Machine-learning estimates, not calculations

According to ML-r²SCAN+rVV10, a CsCl-type LiTl(110)/orthorhombic Ca₂Ge(100) junction (remark: this method failed a lab check: work of separation) has an interface separation energy of 0.86 J/m². At the ML-r²SCAN+rVV10 level, a fcc Rh(111)/cubic RbBr(100) junction (remark: this method failed a lab check: work of separation) shows an interface separation energy of 0.51 J/m². According to ML-r²SCAN+rVV10, P4/mmm NbIr(101) on P6/mmm BaAg5(11-21) has an interface separation energy of 2.33 J/m². According to ML-r²SCAN+rVV10, a cubic MgAu(100)/hexagonal Nb₃S₄(112̄0) junction has an interface separation energy of 1.24 J/m². According to ML-r²SCAN+rVV10, I4/mmm WSi2(001) on Fm-3m NiSi2(111) has an interface separation energy of 2.64 J/m². According to ML-r²SCAN+rVV10, a cubic ScPd₃(110)/Td-WTe₂(001) junction has an interface separation energy of 1.46 J/m². At the ML-r²SCAN+rVV10 level, Pm-3m SrHg(100) on Cmcm YSi(111) shows an interface separation energy of 1.47 J/m². According to ML-r²SCAN+rVV10, a hexagonal LaCu₂(0001)/TiSi₂(021) (Cmcm) junction has an interface separation energy of 2.97 J/m². According to ML-r²SCAN+rVV10, a TaN(112̄0) (P6̄2m)/orthorhombic BaPd(010) junction has an interface separation energy of 1.6 J/m². At the ML-r²SCAN+rVV10 level, a rutile RuO₂(100)/hexagonal MnBi(101̄0) junction shows an interface separation energy of 2.1 J/m². According to ML-r²SCAN+rVV10, R-3m MgCN2(01-12) on P-31m CdAs2O6(10-10) has an interface separation energy of 0.8 J/m². At the ML-r²SCAN+rVV10 level, P21 HfZrO4(001) [ferroelectric hafnia (100)] on Fm-3m ZrO2(110) shows an interface separation energy of 1.98 J/m². According to ML-r²SCAN+rVV10, a cubic FeCo(110)/hexagonal Hf₅Al₃N(0001) junction has an interface separation energy of 4.08 J/m². At the ML-r²SCAN+rVV10 level, a SiC(100) (F4̄3m)/cubic TiPtGe(100) junction shows an interface separation energy of 4.64 J/m². At the ML-r²SCAN+rVV10 level, a cubic VN(100)/hexagonal K₃Sb(101̄0) junction (remark: this method failed a lab check: work of separation) shows an interface separation energy of 0.32 J/m². According to ML-r²SCAN+rVV10, the Ce(111)/Ta₂C(011̄2) interface (remark: this method has passed no lab check, and failed one on pairs that react) has a work of interfacial separation per unit area of 3.33 J/m². At the ML-r²SCAN+rVV10 level, a rhombohedral SrSn₂As₂(0001)/hexagonal GaS(0001) junction (remark: this method failed a lab check: work of separation) shows an interface separation energy of 0.26 J/m². At the ML-r²SCAN+rVV10 level, a trigonal CaI₂(0001)/orthorhombic MoO₃(100) junction shows an interface separation energy of 0.15 J/m². According to ML-r²SCAN+rVV10, a P-AuBr(001)/orthorhombic SrSnO₃(010) junction has an interface separation energy of 0.41 J/m². According to ML-r²SCAN+rVV10, Pnma CaTiO3(100) on Fd-3m La2Hf2O7(110) has an interface separation energy of 1.03 J/m². According to ML-r²SCAN+rVV10, a cubic Cu₃Au(110)/hexagonal Hf(101̄0) junction has an interface separation energy of 3.89 J/m². At the ML-r²SCAN+rVV10 level, a bcc W(100)/monoclinic Ga₄GeO₈(001) junction (remark: this method failed a lab check: work of separation) shows an interface separation energy of 3.41 J/m². According to ML-r²SCAN+rVV10, a cubic InSb(110)/cubic Cu₃TaSe₄(110) junction has an interface separation energy of 0.55 J/m². At the ML-r²SCAN+rVV10 level, a cubic V₃Si(100)/cubic Cs₂PbCl₆(100) junction (remark: this method failed a lab check: work of separation) shows an interface separation energy of 0.76 J/m². At the ML-r²SCAN+rVV10 level, Pnma SrRuO3(010) on I4/mmm NbPd3(001) shows an interface separation energy of 4.29 J/m². At the ML-r²SCAN+rVV10 level, the La(111)/TiB(101) interface (remark: this method has passed no lab check, and failed one on pairs that react) shows a work of interfacial separation per unit area of 2.94 J/m². According to ML-r²SCAN+rVV10, the Li(110)/PtSi(111) interface (remark: this method has passed no lab check, and failed one on pairs that react) has a work of interfacial separation per unit area of 2.48 J/m². According to ML-r²SCAN+rVV10, an α-Ti₃AlC₂(0001)/tetragonal MgSiAs₂(100) junction (remark: this method failed a lab check: work of separation) has an interface separation energy of 3.47 J/m². At the ML-r²SCAN+rVV10 level, a rhombohedral BaGeF₆(101̄0)/rhombohedral NdAlO₃(112̄0) junction shows an interface separation energy of 0.67 J/m². At the ML-r²SCAN+rVV10 level, the Ga(010)/CoSi₂(110) interface (remark: this method has passed no lab check, and failed one on pairs that react) shows a work of interfacial separation per unit area of 2.42 J/m². At the ML-r²SCAN+rVV10 level, P-3m1 BaMg2Sb2(0001) on P-62m CaAgP(10-10) shows an interface separation energy of 1.31 J/m². According to ML-r²SCAN+rVV10, Fm-3m Cu(111) on Cmcm ZrSi2(010) has an interface separation energy of 3.43 J/m².